Estimates from a network trained on simulations for materials that may not exist (not first-principles results).

With ML-r²SCAN, we obtain for Co2CrGe (F-43m) a reflectance at 450 nm of 55.8 %.

Calculations on NbV2W2 (R-3m, rhombohedral) with ML-r²SCAN yield a reflectance at 450 nm of 55.0 %.

With ML-r²SCAN, we obtain for LaGe8Be4 (I4/mmm, tetragonal) a reflectance at 450 nm of 61.9 %.

Calculations on Ba2Ag4SnGe3 (P-4m2, tetragonal) with ML-r²SCAN yield a reflectance at 450 nm of 35.3 %.

Calculations on CaIn2Si2 (P63/mmc, hexagonal) with ML-r²SCAN yield a reflectance at 450 nm of 55.7 %.

With ML-r²SCAN, we obtain for La5CdAu4 (P4/mmm, tetragonal) a reflectance at 450 nm of 55.0 %.

With ML-r²SCAN, we obtain for CaNi2Ge (P63/mmc, hexagonal) a reflectance at 450 nm of 45.4 %.

With ML-r²SCAN, we obtain for Ti4Nb3Al9 (P4/mmm, tetragonal) a reflectance at 450 nm of 49.8 %.

With ML-r²SCAN, we obtain for Sc5CoAgRh3 (P4/mmm) a reflectance at 450 nm of 35.4 %.

Calculations on Sc4Pd2PtIr (R-3m, rhombohedral) with ML-r²SCAN yield a reflectance at 450 nm of 27.4 %.

Calculations on Ga8Zn2Al (C2/m, monoclinic) with ML-r²SCAN yield a reflectance at 450 nm of 80.9 %.

With ML-r²SCAN, we obtain for Co4IrSi5 (P4/mmm) a reflectance at 450 nm of 40.7 %.